Estimated by a model fitted to DFT

| Formula | Functional | Remark | Result |
|---|---|---|---|
| Pnma PtGe(101) on Fm-3m Ni(100) | ML-estimated r2SCAN+rVV10 | - | work of separation (WoS) 3.51 J/m² |
| Y2C3 (100)/Cu2ZnSnSe4 (100) interface | ML-estimated r2SCAN+rVV10 | this method failed a lab check: work of separation | work of separation (WoS) 2.1 J/m² |
| ZnGa2S4 (100)/SrMnO3 (100) interface | ML-estimated r2SCAN+rVV10 | - | work of separation (WoS) 0.83 J/m² |
| TiN (100)/BPO4 (100) interface | ML-estimated r2SCAN+rVV10 | this method failed a lab check: work of separation | work of separation (WoS) 0.6 J/m² |
| La(111) on Mg-ended KMgF3(001) (cubic perovskite structure) | ML-estimated r2SCAN+rVV10 | this method failed a lab check: a work of adhesion's change between two substrates | interfacial cleavage energy 0.62 J/m² |
| P-3m1 Co2AlSi2(01-11) on Im-3m Nb(110) | ML-estimated r2SCAN+rVV10 | - | work of separation (WoS) 4.21 J/m² |
| Hf3AlN (001)/SrSn (010) interface | ML-estimated r2SCAN+rVV10 | - | work of separation (WoS) 1.31 J/m² |
| I41/amd MoB(001) on R-3m Sr2NI(10-14) | ML-estimated r2SCAN+rVV10 | this method failed a lab check: work of separation | work of separation (WoS) 1.19 J/m² |
| P6/mmm YCu5(10-10) on Pm-3n Mo3Si(100) | ML-estimated r2SCAN+rVV10 | - | work of separation (WoS) 3.51 J/m² |
| NbO (100)/BiCuS2 (001) interface | ML-estimated r2SCAN+rVV10 | this method failed a lab check: work of separation | work of separation (WoS) 2.28 J/m² |
| I41md TaP(103) on Cmc21 MoP2(010) | ML-estimated r2SCAN+rVV10 | - | work of separation (WoS) 1.7 J/m² |
| TbZn (100)/Ba2MgWO6 (100) interface | ML-estimated r2SCAN+rVV10 | this method failed a lab check: work of separation | work of separation (WoS) 2.63 J/m² |
| Na2PtO2 (001)/SnTe (110) interface | ML-estimated r2SCAN+rVV10 | - | work of separation (WoS) 0.49 J/m² |
| CrO2 (100)/GdAlO3 (001) interface | ML-estimated r2SCAN+rVV10 | this method failed a lab check: work of separation | work of separation (WoS) 2.52 J/m² |
| Fd-3m Ge(100) on I4/mmm Sr3Ti2O7(001) | ML-estimated r2SCAN+rVV10 | - | work of separation (WoS) 1.41 J/m² |
| Co2Si (100)/LiPd (0001) interface | ML-estimated r2SCAN+rVV10 | - | work of separation (WoS) 3.14 J/m² |